ML estimates (not simulated directly)

Crystal	Symmetry	System	Functional	Remark	Result
Ba3SnO(110) [Pm-3m]/Ge(100) [Fd-3m] contact, fit 3	-	-	ML-r2SCAN+rVV10 with HSE06 band edges	this method failed a lab check	n-type Schottky barrier 0.70 eV
Pm-3m TbHg(110) on Pbca ZnAs(001)	-	-	ML-r2SCAN+rVV10	this method failed a lab check	ideal work of separation 1.76 J/m^2
HfMnZn2	P63/mmc	(20-21) facet	ML-DFT-r2SCAN	-	E_surf 1.76 J/m^2
Xe(111) [Fm-3m]/InP(111)A [F-43m] stack, fit 2	-	-	ML-r2SCAN+rVV10	this method failed a lab check	ideal work of separation 0.21 J/m^2
a-SiO2/(Ti,C)Ox/a-HfO2 (Ti:C = 75:25 in the interlayer)	-	-	ML-DFT-r2SCAN	a learned potential made the glass; this method failed a lab check; the HfO2 is largely crystalline	threshold voltage shift -0.165 V
1L PdSe2/Ru(0001)	-	-	ML-r2SCAN+rVV10	-	unrelaxed separation energy per unit area 3.44 J/m^2
K2Li14Zn7FeCo8F48	P1	-	ML-r2SCAN+U	-	modulus of rigidity (G) 31.2 GPa
Sn18.6Ge9.7Zn7.5O64.2 glass	-	-	ML-r2SCAN+rVV10	a learned potential made the glass	Young's modulus 105 GPa
Nb2AuSb3	P1	-	ML-DFT-r2SCAN	-	heat of formation -0.22 eV per atom
Ge3C3Sb2	P3m1	(01-12) facet	ML-DFT-r2SCAN	-	energy of adsorption of H2O (r²SCAN meta-GGA) -0.87 eV
Au3Sn2Bi	P21/m	(001) surface	ML-DFT-r2SCAN	-	E_surf 0.52 J/m^2
GeZr3O8	P1	neutral zirconium vacancy, Zr-rich chemical potentials	ML-DFT-r2SCAN	-	E_form 15.60 eV
Li2PtS2	Cmc21	(001) surface	ML-DFT-r2SCAN	-	E_surf 0.43 J/m^2
TaVC	P3m1	-	ML-DFT-r2SCAN	-	average linear thermal expansion coefficient at 300 K 4.8 ppm/°C
Sr3PdCu	P21/m	(101) facet	an ML model of the study of adsorption in HSE06+D4 (starting from r2SCAN's structures)	-	H* adsorption energy ΔE_ads (hybrid DFT, HSE06+D4) -0.67 eV
MgCuIn	P4/nmm	-	ML-DFT-r2SCAN	-	modulus of rigidity (G) 27.9 GPa